{"formula": "monoclinic C20H14N2Sr2", "sg": "P21/c, monoclinic", "xc": "ML-HSE06", "predicted band gap [eV]": 3.60}
{"formula": "Ra2CdSeO6", "sg": "C2/m", "xc": "ML-HSE06", "predicted band gap [eV]": 2.34}
{"formula": "Sr2O(CN2)", "sg": "R-3m", "xc": "ML-HSEsol", "predicted band gap [eV]": 5.04}
{"formula": "triclinic FeV3Se6", "sg": "P-1, triclinic", "xc": "ML-HSE06", "predicted band gap [eV]": 0.36}
{"formula": "NdY3S6", "sg": "P21/m", "xc": "ML-DD-r2SCANH with spin-orbit coupling", "remark": "4f levels left out", "predicted band gap [eV]": 2.17}
{"formula": "triclinic C15H12Si4O4", "sg": "P-1, triclinic", "xc": "ML-HSE06", "predicted band gap [eV]": 3.98}
{"formula": "Rb6Tl4PbS6", "sg": "C2/c", "xc": "ML-HSE06", "predicted band gap [eV]": 1.92}
{"formula": "triclinic Li2NpSnCl8", "sg": "P-1, triclinic", "xc": "ML-HSE06", "predicted band gap [eV]": 2.22}